Estimates, from a fitted model

# ML-estimated lattice constant a [Å]; ML-estimated volume per atom [Å³]; ML-estimated Young's modulus [GPa]
SbIr2 (space group I4/mcm), 5.934, 16.6, 180
Sr2BeSi2O7 (space group P-421m), 7.75, 12.8, 140
cubic La₄GeCo (space group F-43m, #216), 11.65, 29, 50
tetragonal Ca₁.₁₄Sm₁.₈₆Si₂ (space group P4/mbm, #127), 7.44, 25, 110
rhombohedral Tb₂B₆Si₄Sb (space group R-3m, #166), 4.735, 13.7, 220
tetragonal BaCuSbF (space group P4/nmm, #129), 4.385, 22, 57
NZP-type CsHf₂P₃O₁₂, 8.73, 14.6, 120
hexagonal Sr₃ZrRu₂O₉ (space group P6₃/mmc, #194), 5.003, 12.8, 150